Estimated by a model fitted to DFT

Crystal  Method  Remark  Work of separation [J m⁻²]
P63/mmc Zn(0001) on I-42d AgInS2(101)  ML-estimated r²SCAN+rVV10  this method failed a lab check: work of separation  0.7
V3Sb (111) on top of MgAu (111)  ML-estimated r²SCAN+rVV10  -  2.7
WP2 (010) on top of LiTl (100)  ML-estimated r²SCAN+rVV10  -  1.6
P4/nmm InBi(001) on P6/mmm LaZn5(11-21)  ML-estimated r²SCAN+rVV10  -  1.2
Ir2P (110) on top of Bi2SiO5 (100)  ML-estimated r²SCAN+rVV10  this method failed a lab check: work of separation  1.7
CuPd(110) on Ta-ended TaN(0001) (tungsten carbide structure)  ML-estimated r²SCAN+rVV10  this method has passed no lab check, and failed one on pairs that react  5
PdTe (10-10) on top of NbB (010)  ML-estimated r²SCAN+rVV10  -  3.2
TmMg (100) on top of ScAl3 (100)  ML-estimated r²SCAN+rVV10  -  2.5
TbZn (110) on top of NbRu (111)  ML-estimated r²SCAN+rVV10  -  3.7
TiAl (101)–MoSi2 (001) interface  ML-estimated r²SCAN+rVV10  this method has passed no lab check, and failed one on pairs that react  3.5
cubic CdS (100) on top of Na3AgO2 (110)  ML-estimated r²SCAN+rVV10  -  1.1
Cu (110) on top of ZrRh3 (100)  ML-estimated r²SCAN+rVV10  -  3.5
Pd2Si (10-10) on top of cubic HfO2 (111)  ML-estimated r²SCAN+rVV10  this method failed a lab check: work of separation  1.2
Pt3Sn(111) on B-ended NbB2(0001) (aluminium diboride structure)  ML-estimated r²SCAN+rVV10  this method has passed no lab check, and failed one on pairs that react  3
LiRhO2 (10-14) on top of TbNiSb (110)  ML-estimated r²SCAN+rVV10  -  2.5
PtS (101) on top of BiAlO3 (11-20)  ML-estimated r²SCAN+rVV10  -  0.9
YSe (100) on top of TiGa3 (112)  ML-estimated r²SCAN+rVV10  -  1.4
Ti3SiC2 (0001) on top of Pd (100)  ML-estimated r²SCAN+rVV10  -  5.4
PaIr3 (110) on top of ZnSnAs2 (110)  ML-estimated r²SCAN+rVV10  this method failed a lab check: work of separation  3.5
HfSiO4 (100) on top of Al5C3N (0001)  ML-estimated r²SCAN+rVV10  -  1
Ca(001) on TiAl-ended Ti3AlN(001) (antiperovskite structure)  ML-estimated r²SCAN+rVV10  this method has passed no lab check, and failed one on pairs that react  1.5
YSi (111) on top of Pt (110)  ML-estimated r²SCAN+rVV10  -  4.4
Ni(111) on GaN(11−20) (wurtzite structure)  ML-estimated r²SCAN+rVV10  this method failed its lab check  2.4
Co2Al9 (001) on top of CuS (0001)  ML-estimated r²SCAN+rVV10  -  1.9
LuS (100) on top of WO3 (001)  ML-estimated r²SCAN+rVV10  this method failed a lab check: work of separation  2
P4/mmm Ba2Nb5O9(001) on Pm-3m RuAl(110)  ML-estimated r²SCAN+rVV10  -  2.2
CuAu (110) on top of BiOCl (001)  ML-estimated r²SCAN+rVV10  this method failed a lab check: work of separation  0.4
Nb (110) on top of Rb2PtCl6 (111)  ML-estimated r²SCAN+rVV10  this method failed a lab check: work of separation  2.1
RhF3 (01-12) on top of ZnSnF6 (01-12)  ML-estimated r²SCAN+rVV10  -  1.6
TiB2 (0001) on top of YPt2 (110)  ML-estimated r²SCAN+rVV10  -  4.7
Mg (10-10) on top of CoGe2 (110)  ML-estimated r²SCAN+rVV10  -  2
Ag (100) on top of LaCd (111)  ML-estimated r²SCAN+rVV10  -  1.9